Estimates, from a fitted model

For each compound: ML-estimated lattice parameter a [nm]; ML-estimated Debye characteristic temperature [kelvin]
Tb0.1Y0.9 (P63/mmc, No. 194) 0.515 224
Pd0.99Te0.3038Sn0.0062Bi0.7 (P63/mmc) 0.531 165
LaSn1.8Pb1.2 (Pm-3m, No. 221) 0.462 169
BIrCd (P63/mmc, No. 194) 0.409 286
Ba3Fe2Ge4O14 (P321, No. 150) 0.89 365
CuGe2O7Sr2 (P-421m, No. 113) 0.80 380
Co0.9Fe1.1CrGa (F-43m, No. 216) 0.579 418
Mn2.94Co0.06Al9Si (P63/mmc, No. 194) 0.76 546
GdHfBO5 (P31, No. 144) 0.77 456
Li3NdSb2 (P-3m1, No. 164) 0.457 299
Gd3Cr2C6 (P63/m, No. 176) 0.75 407
Nb3Y (P63/mmc, No. 194) 0.449 216
PdMnSi (P-62m, No. 189) 0.63 337
Rb2NiB2 (P-3m1, No. 164) 0.476 209
CoRhPt2 (P4/mmm, No. 123) 0.295 318
Nd2Ge2O7 (Fd-3m, No. 227) 0.99 568
SmAg10K2 (I4/mmm) 0.75 183
Rh3Si (I4/mcm) 0.532 367
CoCu (Fm-3m, No. 225) 0.339 382
SrPbSeF (P4/nmm) 0.426 205
GaCuCl3.6F0.4 (P-42c, No. 112) 0.65 184
TbPt4P12 (Im-3, No. 204) 0.86 386
KBa(FeP)4 (P4/mmm, No. 123) 0.377 377
Ba3Yb2SeO5 (P4/mmm) 0.440 274
BaMnFeBiO6 (R-3c, No. 167) 0.541 339
GdH3C3O6 (R-3c, No. 167) 1.07 349
CsPrTe4 (P4/nbm, No. 125) 0.73 162
Rb3Ga2Ag3 (R-3m, No. 166) 0.584 140
LiFe2Si2 (I4/mmm) 0.376 509
RePd2Br12 (R-3, No. 148) 0.96 117
Fe2MnSn0.61Sb0.39 (P63/mmc, No. 194) 0.549 321
LuCo2Si2 (I4/mmm) 0.383 423